Estimates from a network trained on simulations for possibly hypothetical materials.

rhombohedral Sb2Te2Se(0001) deposited on tetragonal ZnF2(101) / ML-r2SCAN+rVV10 (remark: this method failed a lab check) / work of interfacial separation: 0.28 J m-2
cubic YMg(100) deposited on orthorhombic SiSe2(010) / ML-r2SCAN+rVV10 (remark: this method failed a lab check) / work of interfacial separation: 2.91 J m-2
rhombohedral PdCoO2(0001) deposited on tetragonal Cu2WS4(001) / ML-r2SCAN+rVV10 (remark: this method failed a lab check) / work of interfacial separation: 2.11 J m-2
cubic NaF(100) deposited on tetragonal AgAlSe2(110) / ML-r2SCAN+rVV10 (remark: this method failed a lab check) / work of interfacial separation: 0.40 J m-2
tetragonal Ti5Te4(110) deposited on hexagonal Zn(0001) / ML-r2SCAN+rVV10 (remark: this method failed a lab check) / work of interfacial separation: 0.70 J m-2
I4/mmm VNi3(101) on Cmcm La3TaSe7(001) / ML-r2SCAN+rVV10 (remark: this method failed a lab check) / work of interfacial separation: 2.53 J m-2
orthorhombic La4O4Se3(110) deposited on trigonal Ge2As2Te5(0001) / ML-r2SCAN+rVV10 (remark: this method failed a lab check) / work of interfacial separation: 0.41 J m-2
cubic TiN(100) deposited on cubic TaRuSb(100) / ML-r2SCAN+rVV10 (remark: this method failed a lab check) / work of interfacial separation: 1.95 J m-2